{"formula": "Pd4Ag5", "sg": "I4/mmm", "case": "(301) surface", "xc": "ML-DFT (r2SCAN)", "r2SCAN-calculated hydrogen adsorption energy ΔE_H [eV]": -0.49}